Surrogate-model predictions

[ML-HSE06 hybrid DFT] cubic scandium(III) oxide, pair made of F substituting for O and Na substituting for Sc: association energy (F_{O}• + Na_{Sc}× -> (F_{O}-Na_{Sc})•, > 0 is attractive) = 0.58 eV
[surrogate HSE06 hybrid DFT] quartz (silicon(IV) oxide) [P3_221], pair made of Hf substituting for Si and S substituting for O: association energy (neutral pair from neutral constituents, > 0 is attractive) = 0.08 eV
[ML-estimated HSE06 hybrid DFT] zinc-blende ZnS, pair made of N substituting for S and Sn substituting for Zn: association energy (n-type limit, EF = Ec, > 0 is attractive) = 0.63 eV
[surrogate HSE06 hybrid DFT] monoclinic zirconium oxide, pair made of C substituting for O and Cu substituting for Zr: association energy (neutral pair from neutral constituents, > 0 is attractive) = 6.9 eV
[ML-HSE06 hybrid DFT] anatase (titanium(IV) oxide), pair made of Zr substituting for Ti and the Fe interstitial: association energy (Zr_{Ti}× + Fe_{i}••• -> (Zr_{Ti}-Fe_{i})•••, > 0 is attractive) = -0.04 eV
[ML-estimated HSE06 hybrid DFT] 4H-SiC [P63mc], Mg on Si's site next to Sb on Si's site (remark: shallow levels aren't counted): (+/0) donor level above the valence band = 0.33 eV
[ML-predicted HSE06 hybrid DFT] monoclinic gallia, pair made of the Fe interstitial and the H interstitial: association energy (Fe_{i}•• + H_{i}• -> (Fe_{i}-H_{i})•••, > 0 is attractive) = -0.6 eV
[ML-HSE06 hybrid DFT] α-aluminium oxide, pair made of Re substituting for Al and the vanadium interstitial: association energy (neutral pair from neutral constituents, > 0 is attractive) = 2.14 eV